These calculated values have been blurred a little, so none is exact

compound, space group, system, functional, remark, result
monoclinic HfO2, -, Lu atom occupying a Hf site next to an O vacancy, approximate HSE06, at or just beyond a band edge in HSE06, thermodynamic -2/-3 level above the valence band 5.82 eV
wurtzite AlN, P63mc, Zr_Al-V_Al complex, approximate HSE06, -, transition level above valence band (0/-1) 1.99 eV
β-Ga2O3, -, C_O-N_O pair, approximate HSE06, -, E(+1/-1) − E_VBM 2.63 eV
4H-SiC, -, O on C's site next to Ti on Si's site, approximate HSE06, -, transition level for +2/+1 relative to the VBM 1.53 eV
α-quartz SiO2, -, F on the O sublattice immediately neighbouring a single H interstitial, approximate HSE06, -, transition level for 0/-2 relative to the VBM 6.95 eV
beta-Si3N4, P63/m, nearest-neighbour configuration of interstitial H and the V_N defect, approximate HSE06, -, thermodynamic -2/-3 level above the valence band 4.93 eV
α-Al2O3, R-3c, Hf replacing an Al atom next to La at an Al site, approximate HSE06, Hf_Al–La_Al(+3) may not be converged, E(+3/+2) − E_VBM 0.24 eV
silicon, -, Sn occupying one Si site with substitutional Al on the Si site as its nearest neighbour, approximate HSE06, Al_Si–Sn_Si(+1) may not be converged; Al_Si–Sn_Si(0) may not be converged; at or just beyond a band edge in HSE06, transition level above valence band (+1/0) 0.12 eV